Estimated by a model fitted to DFT

According to ML-estimated r2SCAN+rVV10, tetragonal ZrH2(112) on top of orthorhombic GeAsSe(001) (remark: this method failed a lab check: work of separation) has an interface separation energy of 1 J/m^2. According to ML-estimated r2SCAN+rVV10, Na(110) on B-ended ReB2(0001) (rhenium diboride structure) (remark: this method has passed no lab check, and failed one on pairs that react) has a work of interfacial separation per unit area of 1.5 J/m^2. According to ML-estimated r2SCAN+rVV10, cubic ErMg(100) on top of tetragonal Cu2ZnGeS4(001) (remark: this method failed a lab check: work of separation) has an interface separation energy of 3.8 J/m^2. According to ML-estimated r2SCAN+rVV10, hexagonal MoN(10-10) on top of tetragonal BaTiO3(100) (remark: this method failed a lab check: work of separation) has an interface separation energy of 2.3 J/m^2. At the ML-estimated r2SCAN+rVV10 level, cubic TmIn3(110) on top of trigonal Ti6O(0001) shows an interface separation energy of 2.9 J/m^2. According to ML-estimated r2SCAN+rVV10, the LaInO3(001)/Re(0001) interface (remark: this method failed a lab check: a work of adhesion's change between two substrates) has a work of interfacial separation per unit area of 2.1 J/m^2. According to ML-estimated r2SCAN+rVV10, cubic LaRu2(100) on top of orthorhombic Sr2Sn(001) (remark: this method failed a lab check: work of separation) has an interface separation energy of 1.7 J/m^2. According to ML-estimated r2SCAN+rVV10, cubic HoTl(111) on top of cubic Al(111) has an interface separation energy of 1.9 J/m^2. At the ML-estimated r2SCAN+rVV10 level, tetragonal MgSiAs2(001) on top of orthorhombic CsPbBr3(010) shows an interface separation energy of 0.7 J/m^2. According to ML-estimated r2SCAN+rVV10, rhombohedral RbTmO2(0001) on top of rhombohedral Ba2BiSbO6(0001) has an interface separation energy of 0.7 J/m^2. According to ML-estimated r2SCAN+rVV10, cubic Ta(100) on top of cubic Cu(111) has an interface separation energy of 3.6 J/m^2. According to ML-estimated r2SCAN+rVV10, monoclinic Nb6C5(11-1) on top of hexagonal Ti(10-10) has an interface separation energy of 5.3 J/m^2. According to ML-estimated r2SCAN+rVV10, hexagonal NbN(10-10) on top of cubic Nb3Te(100) has an interface separation energy of 2.9 J/m^2. At the ML-estimated r2SCAN+rVV10 level, cubic Co(100) on top of tetragonal PdHg(110) shows an interface separation energy of 2.8 J/m^2. At the ML-estimated r2SCAN+rVV10 level, cubic SrMg(110) on top of TiSi2(010) [Fddd] shows an interface separation energy of 1.8 J/m^2. According to ML-estimated r2SCAN+rVV10, tetragonal Mo3B2(110) on top of hexagonal BaAg5(10-10) has an interface separation energy of 2.5 J/m^2.